Rough figures, taken from calculations and perturbed at random.

For Pt_i diffusion in SnO2 (stannic oxide) (P4_2/mnm, rutile, doubly positive), the upper bound on the migration barrier (in all three dimensions) expected from approximate r2SCAN is about 1.57 eV.
This section concerns H migration by the interstitial mechanism in SnO2 (P42/mnm, rutile, charge +1), whose migration barrier (along [0 0 1]) in approximate HSE06 is 0.80 eV.
Question: For a film of Ag3Hf on amorphous HfSiO4 (remark: a learned potential made the glass), what is the unrelaxed work of separation in approximate r2SCAN? Answer: about 0.59 J/m².
For the junction between In0.3125Al0.6875As0.8125P0.1875 and GaAs, coherently strained to (001)-oriented GaAs, the approximate HSE06 + SOC electron barrier from the first layer into the second is 0.0 eV.
Q: What is the approximate HSE06 migration barrier (within the (1 0 0) plane) for He migration by the interstitial mechanism in HfO2 (P21/c, monoclinic, charge 0)? A: 1.6 eV.
For Li on Ga's site next to Si on Ga's site in β-Ga2O3 (C2/m), we find the approximate HSE06 binding energy (positive if they attract) (between neutral defects) to be 3.4 eV.
System: S for Ge in the film (site 1, with 5 Ti and 1 Ge as neighbours) at a contact of amorphous Ti0.50(Si,Ge)0.50 on Si0.5Ge0.5, wide sample 3; functional: approximate r²SCAN (VASP, unrelaxed); segregation energy from the bulk: about -2.86 eV.
Result for N on O's site next to Ta on Hf's site in HfO2 (Pca21), approximate r2SCAN level, lowest energy found relative to the nearest pair (charge 0, 4.22 Å apart): 0.46 eV.
Q: What is the approximate HSE06 energy relative to the main interface site (as an interstitial, in the interface) for Br_i at the Ge/Si(001) heterointerface (1.69 × 10¹⁴ atoms per square centimeter)? A: about 0.0 eV.
In approximate HSE06, the metastable transition level below conduction band (-1/-2) associated with Ge on Ga's site next to a vacancy of Ga in β-Ga2O3 (C2/m) is 2.80 eV.
Method: approximate r2SCAN; property: segregation energy at the deepest site; structure: Ta alloyed with S (T = 450 K); value: about -3.26 eV.
Estimated binding energy (positive if they attract) (between neutral defects) for an aluminum vacancy defect neighboring a substitutional zinc impurity at the aluminum site in AlN (aluminum nitride) (remark: Zn_Al–v_Al can rearrange into a lower defect; v_Al can rearrange into a lower defect) (approximate HSE06): 0.81 eV.
With the approximate HSE06 functional, the binding energy (positive if they attract) (between neutral defects) for a substitutional hafnium impurity at the zirconium site neighboring a substitutional carbon impurity at the oxygen site in m-zirconium dioxide works out to about 0.22 eV.
Entry for an aluminum vacancy defect neighboring a substitutional fluorine impurity at the oxygen site in corundum (aluminum oxide) (remark: the host may rearrange around F_O–v_Al(+2); the host may rearrange around v_Al(+1); v_Al can rearrange into a lower defect): approximate PBE0 binding energy (positive if they attract) (F_O(+1) + v_Al(+1) → F_O–v_Al(+2)) = 0.9 eV.
The approximate r2SCAN number for the segregation energy (from the interior of Si) of Tl substituting for Ge or Si at the Si0.5Ge0.5/Si(001) heterointerface (1.69 × 10¹⁴ atoms per square centimeter) (remark: the alloy is an ordered stand-in) is about -0.2 eV.
If you need the metastable transition level above valence band (0/-1) for La on Hf's site next to P on Si's site in HfSiO4 (I41/amd), approximate r2SCAN gives 5.81 eV.
For the shift of the electron barrier of B substituting for Si in plane 3 (site 1, 4 Si neighbors) at the a-Zr0.50Si0.50/Si interface, sample 1, approximate r²SCAN (VASP, relaxed) yields 0.39 eV.
Note on WSe2 (0001) [P6_3/mmc] covered by BP (111)B [F-43m]: conduction offset (film less substrate) with approximate r²SCAN+rVV10 with HSE06 band edges is -0.2 eV.
